Estimates, from a fitted model

Each compound, then its ML-estimated Debye temperature [K]
KCr3S5 | 350
YB2O2 | 610
TbCa | 180
Cu3Sc2Ge3O12 | 500
Ge2Se15Br15 | 130
hexagonal PbIrDy [P-62m] | 200
Ca3Ir | 220
LaCu0.3Rb0.1Te2 | 190
Ni25Cd6S27 | 310
Mg3Si2 | 540
Ir0.174Se2Rh0.36I0.406 | 210
MoIn2Se5 | 180
LaGe2Mo2 | 300
CoGa2Ho | 310
cubic SrS0.9Se0.1 [Fm-3m] | 320
Ce3Pt4 | 170
Mn0.03Ru0.97 | 530
ScSi2Ni2 | 460
NiIn5Dy | 240
LaGe2S2 | 290
Co3Br2O10 | 300
CuRh2Se3.9Te0.1 | 200
YGa1.53Al0.47 | 350
Nd3Li4B4 | 320
Mn1.935S0.215Ir5B2 | 300
TaWHf | 260
DyMn0.42Fe1.58 | 280
Na2V2As2O [I4/mmm] | 270
Bi2Mn2Sr | 190
Ce3Bi13Rh4 [Pm-3n] | 170
Ga0.94Co1.06 | 430
SnCo3Tl | 270